amorphous Ba26K19Y9.2O39N6.9
functional: ML-r2SCAN meta-GGA
remark: a learned potential made the glass
static dielectric constant ε_0: 17

amorphous Zr48Ta25Sn21N6 oxide
functional: ML-r2SCAN meta-GGA
remark: a learned potential made the glass
static dielectric constant ε_0: 19

amorphous Si21Ge15.8O42.3N20.9
functional: ML-r2SCAN meta-GGA
remark: a learned potential made the glass
static dielectric constant ε_0: 6.4

amorphous Ge48Te33Si10La9 oxide
functional: ML-r2SCAN meta-GGA
remark: a learned potential made the glass
static dielectric constant ε_0: 11

amorphous indium-silicon (61 at.% In and 39 at.% Si)
functional: ML-r2SCAN meta-GGA
remark: a learned potential made the glass
static dielectric constant ε_0: 23

amorphous Al28.1Zr8Si1.9O62
functional: ML-r2SCAN meta-GGA
remark: a learned potential made the glass
static dielectric constant ε_0: 11

amorphous Ti28.3Ge3.4La2O66.3
functional: ML-r2SCAN meta-GGA
remark: a learned potential made the glass
static dielectric constant ε_0: 27

amorphous germanium-arsenic-selenium (14 at.% Ge, 22 at.% As and 64 at.% Se)
functional: ML-r2SCAN meta-GGA
remark: a learned potential made the glass
static dielectric constant ε_0: 9

amorphous Zn21.6Si14.1Ga5.8O58.5
functional: ML-r2SCAN meta-GGA
remark: a learned potential made the glass
static dielectric constant ε_0: 9

amorphous hafnium-aluminum-carbon-nitrogen (35 at.% Hf, 12 at.% Al, 32 at.% C and 21 at.% N, 2.329 g/cc)
functional: ML-r2SCAN meta-GGA
remark: a learned potential made the glass
static dielectric constant ε_0: 16

amorphous Lu66Hf34 oxide
functional: ML-r2SCAN meta-GGA
remark: a learned potential made the glass
static dielectric constant ε_0: 17

amorphous Pb23.1Bi14.8Ba8.3O53.7
functional: ML-r2SCAN meta-GGA
remark: a learned potential made the glass
static dielectric constant ε_0: 17

amorphous Al34.8Mg2.4Ta2.4O60.5
functional: ML-r2SCAN meta-GGA
remark: a learned potential made the glass
static dielectric constant ε_0: 9

amorphous Cu67Ta20Zr13 oxide
functional: ML-r2SCAN meta-GGA
remark: a learned potential made the glass
static dielectric constant ε_0: 17

amorphous Ta24Ti4.1Si1.2O70.7
functional: ML-r2SCAN meta-GGA
remark: a learned potential made the glass
static dielectric constant ε_0: 19

amorphous Al24.1Si7.7Nb4.8O63.4
functional: ML-r2SCAN meta-GGA
remark: a learned potential made the glass
static dielectric constant ε_0: 9